| Formula | Symmetry | System | Theory | Result |
|---|---|---|---|---|
| VTiO₄ | P2/c, monoclinic | at 300 kelvin | ML-r²SCAN+U | lattice part of the thermal conductivity along c 10.3 W/m·K |
| Re₄VTa₄Ti | R3̄m, rhombohedral | - | ML-r2SCAN | energy of the lowest non-ferromagnetic order relative to the ferromagnetic state -2 meV per magnetic atom |